Estimated by a model fitted to DFT

ML-predicted r2SCAN+rVV10 predicts that a Fd-3m YNi2(111)/P63/mmc Ti2AlN(0001) stack has a work of separation of 3.6 J/m².
ML-predicted r2SCAN+rVV10 predicts that a Fm-3m PrH2(111)/P63/mmc PtSn(10-10) stack has a work of separation of 1.4 J/m².
ML-predicted r2SCAN+rVV10 predicts that a R-3m PdCoO2(0001)/P6222 NbSi2(10-10) stack has a work of separation of 5.1 J/m².
ML-predicted r2SCAN+rVV10 gives a Fm-3m Pb(100)/R-3m RbHoS2(0001) stack (remark: this method failed a lab check: work of separation) a work of separation of 0.2 J/m².
ML-predicted r2SCAN+rVV10 predicts that a P4/mmm FeNi(100)/Cmcm YSi(001) stack has a work of separation of 2.8 J/m².
ML-predicted r2SCAN+rVV10 predicts that a P42/mnm TaO2(101)/P63/mmc BaAgSb(0001) stack (remark: this method failed a lab check: work of separation) has a work of separation of 0.5 J/m².
ML-predicted r2SCAN+rVV10 gives a P4/mmm TiAl(101)/Pm-3m Ca3PN(110) stack (remark: this method failed a lab check: work of separation) a work of separation of 1.3 J/m².
ML-predicted r2SCAN+rVV10 predicts that P63/mmc Hf(10-10) on P21/m Ta2Se3(10-1) has a work of separation of 2 J/m².
ML-predicted r2SCAN+rVV10 predicts that the AlF3(11−20) (rhombohedral trifluoride structure)–Sr(111) interface (remark: this method failed a lab check: a work of adhesion's change between two substrates) has a work of separation of 0.6 J/m².
ML-predicted r2SCAN+rVV10 gives Pm-3m FeNi3(111) on P-421c Pd4S(100) a work of separation of 3.5 J/m².
ML-predicted r2SCAN+rVV10 predicts that a Pm-3m VIr3(100)/Fm-3m CaO(100) stack (remark: this method failed a lab check: work of separation) has a work of separation of 1.4 J/m².
ML-predicted r2SCAN+rVV10 predicts that a P6/mmm YbSi2(11-21)/P213 RhSi(110) stack has a work of separation of 2.4 J/m².
ML-predicted r2SCAN+rVV10 gives the Nb-terminated NbB2(0001) (aluminium diboride structure)–Al3Sc(111) interface (remark: this method has passed no lab check, and failed one on pairs that react) a work of separation of 4 J/m².
ML-predicted r2SCAN+rVV10 gives Pbam Ca2SnO4(010) on F-43m BP(111)B a work of separation of 2.7 J/m².
ML-predicted r2SCAN+rVV10 predicts that a P4mm BaTiO3(100)/P-3m1 MgAl2C2(0001) stack has a work of separation of 2.2 J/m².
ML-predicted r2SCAN+rVV10 gives the Ni2Si(210) (Co2Si structure)–Y(0001) interface (remark: this method has passed no lab check, and failed one on pairs that react) a work of separation of 3.5 J/m².
ML-predicted r2SCAN+rVV10 gives Cu3Au(111) on Mo2N(100) (anti-anatase structure) (remark: this method has passed no lab check, and failed one on pairs that react) a work of separation of 2.9 J/m².
ML-predicted r2SCAN+rVV10 predicts that an I4/mmm MoSi2(101)/P6222 CrSi2(10-10) stack (remark: this method failed a lab check: work of separation) has a work of separation of 3.5 J/m².
ML-predicted r2SCAN+rVV10 gives the LaOCl(001) (matlockite structure)–Sb(0001) interface (remark: this method failed a lab check: a work of adhesion's change between two substrates) a work of separation of 0.3 J/m².
ML-predicted r2SCAN+rVV10 gives a P63/mmc Re(10-11)/I41/amd TiO2(101) stack (remark: this method failed a lab check: work of separation) a work of separation of 2.1 J/m².
ML-predicted r2SCAN+rVV10 gives a Fd-3m LaNi2(111)/Pnnm OsP2(010) stack (remark: this method failed a lab check: work of separation) a work of separation of 2.9 J/m².
ML-predicted r2SCAN+rVV10 predicts that a Pm-3m YbIn(100)/I4/mcm Ta2B(101) stack has a work of separation of 3.3 J/m².
ML-predicted r2SCAN+rVV10 gives P42/mnm Ti2N(210) on Pnma LaAsTe(001) (remark: this method failed a lab check: work of separation) a work of separation of 1.8 J/m².
ML-predicted r2SCAN+rVV10 predicts that a Pm-3m TiTc(110)/P63/mmc Mg(10-11) stack has a work of separation of 2.5 J/m².
ML-predicted r2SCAN+rVV10 predicts that a Fm-3m La(110)/P6/mmm TiB2(10-12) stack has a work of separation of 3.3 J/m².
ML-predicted r2SCAN+rVV10 gives an Im-3m Fe(110)/I-42m Cu2CdSiTe4(001) stack (remark: this method failed a lab check: work of separation) a work of separation of 1.8 J/m².
ML-predicted r2SCAN+rVV10 gives P4/nmm LiOH(001) on R-3m RbErO2(0001) a work of separation of 0.2 J/m².
ML-predicted r2SCAN+rVV10 gives a P-3m1 HfTe2(0001)/Fddd Ag2SeO4(011) stack (remark: this method failed a lab check: work of separation) a work of separation of 0.4 J/m².
ML-predicted r2SCAN+rVV10 gives a P212121 KAs(010)/I41/amd HfSiO4(100) stack a work of separation of 0.5 J/m².
ML-predicted r2SCAN+rVV10 predicts that a Pm-3m ScAl3(110)/R-3m Bi(0001) stack has a work of separation of 1 J/m².
ML-predicted r2SCAN+rVV10 gives a Fd-3m ZrMo2(100)/R-3m RbLaO2(10-14) stack (remark: this method failed a lab check: work of separation) a work of separation of 1.5 J/m².
ML-predicted r2SCAN+rVV10 predicts that a P63/mmc Nd(0001)/P-6m2 MoP(10-10) stack has a work of separation of 3.4 J/m².